Properties predicted by machine learning for real and hypothetical materials (not first-principles results).

Compound, Symmetry, Case, Theory, Remark, Result
YBiO3, "Pnma, #62", bismuth-site lead (PbBi), ML-r2SCAN with HSE06 band edges, further charges may be stable, transition level above valence band (0/-1) 0.89 eV
P2HfZn, "Fm-3m, #225", -, ML-PBEsol+SOC, -, resistivity at 300 K 38.3 μΩ cm
P63/mmc Ti2AlN(0001) on Pa-3 RuS2(100), -, -, ML-r2SCAN+rVV10 with HSE06 band edges, this method failed a lab check, electron barrier 0.11 eV
Li2ZnFe12P8, "Immm, #71", -, ML-DFT-r2SCAN, -, bulk modulus 118 GPa
CaInGaTe4, "Pc, #7", -, ML-r2SCAN+rVV10, -, mean electron mass 0.52 electron masses
MnZn2W2SO11, "P-1, #2", "neutral oxygen vacancy (VO), under oxygen-rich conditions", ML-DFT-r2SCAN, -, defect formation energy 3.39 eV
RuAl(110) on La2SiO5(100) (X1 oxyorthosilicate structure), -, -, ML-r2SCAN+rVV10 with HSE06 band edges, -, electron barrier 2.64 eV
Si15CS32, "I-4, #82", -, ML-HSEsol, without LO-TO splitting, top optical phonon 710 cm⁻¹
"a-Sb-Ge-S (27 at.% Ge and 21 at.% S, balance Sb)", -, -, ML-r2SCAN+rVV10, a learned potential made the glass, density 5.26 g/cm³
NaTa3Mn4B12, "Cmcm, #63", (131)-oriented surface, ML-DFT-PBEsol, -, work function 4.48 eV
Cs2Cd2O3, P21/c, -, ML-DFT-r2SCAN, -, mean electron mass 0.277 electron masses
Ca3LaZn4, "P4/mmm, #123", -, ML-DFT-r2SCAN, -, energy of formation -0.26 eV per atom
Ag2SiTe3, "Cmc21, #36", -, ML-r2SCAN and r2SCAN+rVV10, -, electronic permittivity 10.3
"RhSn/Si(100) contact, with In segregated at the interface", -, -, ML-r2SCAN with HSE06 band edges, this method failed a lab check, electron barrier 0.65 eV
Ba5InSe6, "C2/m, #12", -, ML-DFT-r2SCAN, -, electronic permittivity by r2SCAN 6.29
Sr2MgHfS5, "Cmc21, #36", -, ML-r2SCAN and r2SCAN+rVV10, -, static permittivity 22.4